Surrogate-model predictions

Zr(10-10) on GaGeTe(0001) was studied in ML-r²SCAN+rVV10 (remark: this method failed a lab check: work of separation), where its ideal work of separation (W_sep) equals 1.74 J m⁻².
Within ML-r²SCAN+rVV10, FePd(001) on Ba2CaWO6(001) (remark: this method failed a lab check: work of separation) is found to have an ideal work of separation (W_sep) of 2.57 J m⁻².
Pm-3m VRh3(100) on Fm-3m SrS(100) was studied in ML-r²SCAN+rVV10 (remark: this method failed a lab check: work of separation), where its ideal work of separation (W_sep) equals 1.4 J m⁻².
YCu5(0001) on Hf(0001) was studied in ML-r²SCAN+rVV10, where its ideal work of separation (W_sep) equals 3.78 J m⁻².
TbAs(100) on rhombohedral GeTe(11-20) was studied in ML-r²SCAN+rVV10 (remark: this method failed a lab check: work of separation), where its ideal work of separation (W_sep) equals 0.57 J m⁻².
ZrTe(11-20) on ScGe(001) was studied in ML-r²SCAN+rVV10, where its ideal work of separation (W_sep) equals 1.45 J m⁻².
Within ML-r²SCAN+rVV10, RbTbS2(10-14) on RbTbSe2(10-14) is found to have an ideal work of separation (W_sep) of 1.03 J m⁻².
Within ML-r²SCAN+rVV10, FeNi3(111) on As(0001) is found to have an ideal work of separation (W_sep) of 1.86 J m⁻².
Ta5B6(010) on ε-GaSe(0001) was studied in ML-r²SCAN+rVV10 (remark: this method failed a lab check: work of separation), where its ideal work of separation (W_sep) equals 0.54 J m⁻².
CsAuCl3(112) on RbDyO2(10-14) was studied in ML-r²SCAN+rVV10, where its ideal work of separation (W_sep) equals 0.41 J m⁻².
Mo2GaC(0001) on SrAl4O7(100) was studied in ML-r²SCAN+rVV10 (remark: this method failed a lab check: work of separation), where its ideal work of separation (W_sep) equals 1.78 J m⁻².
TiGa3(101) on SbI3(0001) was studied in ML-r²SCAN+rVV10 (remark: this method failed a lab check: work of separation), where its ideal work of separation (W_sep) equals 0.76 J m⁻².